Estimated by a model fitted to DFT

2H-WSe2 (P63/mmc), In_W-N_i pair
functional: ML-HSE06
association energy for In_W(-1) + N_i(+2) → In_W–N_i(+1): 1.34 eV

TiN (Fm-3m), chromium hopping via vacancies, rock-salt, on N's site, paired with a vacancy of N
functional: surrogate r2SCAN
migration barrier: 3.67 eV

rhombohedral LaAlO3, Ti on Al's site next to a vacancy of O
functional: ML-estimated HSE06
remark: shallow levels aren't counted
transition level for +3/+2 relative to the VBM: 3.32 eV

InGaZnO4 (P2/m), Mg on the Zn site next to a Na atom occupying a Ga site, an ordered alloy
functional: surrogate HSE06
binding energy evaluated at mid-gap: -0.01 eV

orthorhombic Si2N2O, Ag on Si's site next to Sn on Si's site
functional: estimated HSE06
charge-conserving binding energy for Ag_Si(-3) + Sn_Si(-2) → Ag_Si–Sn_Si(-5): -1.89 eV

monoclinic HfO2, nearest-neighbour configuration of K at an interstitial site and a single S atom replacing O
functional: ML-estimated HSE06
remark: shallow levels aren't counted
thermodynamic +7/+5 level above the valence band: 0.73 eV

rutile SnO2 (P42/mnm), interstitial Cu next to the V_Sn defect
functional: ML-predicted HSE06
remark: shallow levels aren't counted
ε(-2/-3) measured down from the conduction band edge: 0.01 eV

HfZrO4 (Pc), nearest-neighbor pair of a S_O substitution and a N atom occupying an O site, an ordered alloy
functional: estimated HSE06
binding energy (positive if they attract) (N_O(-1) + S_O(0) → N_O–S_O(-1)): 0.11 eV